Estimates, from a fitted model

For each compound: ML-estimated volume per atom [Å³ per atom]; ML-estimated formation enthalpy [eV/atom]; ML-estimated highest zone-center phonon frequency [cm⁻¹]
yttrium tantalum boride (Y0.94Ta0.06B6), 9.75 -0.42 1301
TlBr3, 33.8 -0.58 220
V17H13F3O5Te, 9.22 -1.1 1213
MnH5C7Cl5O, 15.52 -0.44 2966
H2BaClF, 17.73 -2.1 1808
HoCrMn intermetallic, 17.96 -0.06 271
Li4Ca3P3ClO12, 12.11 -3.0 1117
TiNi2SbH4S3N, 13.54 -0.48 1803